Machine-learning estimates, not calculations

compound	symmetry	system	functional	result
baddeleyite-type HfO2	-	Mg–O defect pair (Mg_{Hf}–O_{i})	ML-HSE	association energy (positive if bound) for n-type limit, EF = Ec -0.52 eV
2H-WSe2	-	Cd–O defect pair (Cd_{W}–O_{Se})	estimated HSE	association energy (positive if bound) for EF = Ev + Eg/2 0.49 eV
HfZrO4	Pc, No. 7	Se–W defect pair (Se_{O}–W_{Hf}), ordered alloy phase	estimated HSE	association energy (positive if bound) for Se_{O} (q = 0) + W_{Hf} (q = -1) → (Se_{O}-W_{Hf}) (q = -1) 0.83 eV
GaAs	-	K–Li defect pair (K_{Ga}–Li_{Ga})	ML-estimated HSE	association energy (positive if bound) for n-type limit, EF = Ec -0.92 eV
3C-SiC	F-43m, No. 216	Cd–Ni defect pair (Cd_{Si}–Ni_{i})	estimated HSE	association energy (positive if bound) for Cd_{Si} (q = -1) + Ni_{i} (q = 0) → (Cd_{Si}-Ni_{i}) (q = -1) 1.28 eV
AlN	-	Be–Na defect pair (Be_{Al}–Na_{i})	surrogate HSE	association energy (positive if bound) for Be_{Al} (q = -1) + Na_{i} (q = +1) → (Be_{Al}-Na_{i}) (q = 0) 1.12 eV
rhombohedral LaAlO3	R-3c	Be on Al's site next to Na on Al's site	surrogate HSE	association energy (positive if bound) for Be_{Al} (q = -1) + Na_{Al} (q = -1) → (Be_{Al}-Na_{Al}) (q = -2) 0.39 eV
Ge	-	Li–H defect pair (Li_{Ge}–H_{i})	ML-estimated HSE	association energy (positive if bound) for neutral pair from neutral constituents 2.01 eV
monoclinic ZrO2	P21/c	Sr on Zr's site next to Zn on Zr's site	ML-HSE	association energy (positive if bound) for neutral pair from neutral constituents 1.42 eV
diamond cubic Si	Fd-3m	interstitial Mn next to interstitial Na	surrogate HSE	association energy (positive if bound) for Mn_{i} (q = 0) + Na_{i} (q = +1) → (Mn_{i}-Na_{i}) (q = +1) 0.26 eV
GaN	-	Be–Ni defect pair (Be_{i}–Ni_{i})	surrogate HSE	association energy (positive if bound) for Be_{i} (q = +2) + Ni_{i} (q = 0) → (Be_{i}-Ni_{i}) (q = +2) 0.27 eV
CuAu-type InGaAs2	-	H–N defect pair (H_{i}–N_{i}), ordered alloy phase	estimated HSE	association energy (positive if bound) for H_{i} (q = +1) + N_{i} (q = -1) → (H_{i}-N_{i}) (q = 0) 1.58 eV
InGaZnO4	P2/m, No. 10	Mn–Si defect pair (Mn_{In}–Si_{Zn}), ordered alloy phase	ML-predicted HSE	association energy (positive if bound) for Mn_{In} (q = +1) + Si_{Zn} (q = +2) → (Mn_{In}-Si_{Zn}) (q = +3) -0.52 eV
ZnO	-	P–Si defect pair (P_{Zn}–Si_{Zn})	estimated HSE	association energy (positive if bound) for P_{Zn} (q = +3) + Si_{Zn} (q = +2) → (P_{Zn}-Si_{Zn}) (q = +5) -2.15 eV
beta-Ga2O3	C2/m	I on O's site next to K on Ga's site	ML-HSE	association energy (positive if bound) for I_{O} (q = +1) + K_{Ga} (q = 0) → (I_{O}-K_{Ga}) (q = +1) 1.92 eV
InP	-	Zn–F defect pair (Zn_{In}–F_{i})	ML-predicted HSE	association energy (positive if bound) for Zn_{In} (q = -1) + F_{i} (q = -1) → (Zn_{In}-F_{i}) (q = -2) -0.38 eV
MgO	Fm-3m	Sn on Mg's site next to interstitial F	ML-predicted HSE	association energy (positive if bound) for Sn_{Mg} (q = 0) + F_{i} (q = -1) → (Sn_{Mg}-F_{i}) (q = -1) 0.41 eV
rutile SnO2	P42/mnm, No. 136	Nb–Li defect pair (Nb_{Sn}–Li_{i})	surrogate HSE	association energy (positive if bound) for Nb_{Sn} (q = +1) + Li_{i} (q = +1) → (Nb_{Sn}-Li_{i}) (q = +2) -0.27 eV
α-Al2O3	R-3c, No. 167	Fe–Zn defect pair (Fe_{Al}–Zn_{Al})	estimated HSE	association energy (positive if bound) for neutral pair from neutral constituents 0.78 eV
AlAs	-	B–Cl defect pair (B_{Al}–Cl_{i})	surrogate HSE	association energy (positive if bound) for B_{Al} (q = 0) + Cl_{i} (q = +1) → (B_{Al}-Cl_{i}) (q = +1) 0.5 eV
cubic CeO2	-	P–Ni defect pair (P_{O}–Ni_{i})	ML-predicted HSE	association energy (positive if bound) for P_{O} (q = +5) + Ni_{i} (q = +3) → (P_{O}-Ni_{i}) (q = +8) -1.36 eV
tungstenite (WS2)	P63/mmc, No. 194	Be–Hf defect pair (Be_{W}–Hf_{W})	estimated HSE	association energy (positive if bound) for Be_{W} (q = 0) + Hf_{W} (q = -1) → (Be_{W}-Hf_{W}) (q = -1) 1.04 eV
hexagonal La2O3	-	F–Ni defect pair (F_{i}–Ni_{i})	ML-predicted HSE	association energy (positive if bound) for neutral pair from neutral constituents 2.38 eV
cubic diamond (C)	-	B–Ga defect pair (B_{C}–Ga_{C})	estimated HSE	association energy (positive if bound) for B_{C} (q = -1) + Ga_{C} (q = -1) → (B_{C}-Ga_{C}) (q = -2) -2.74 eV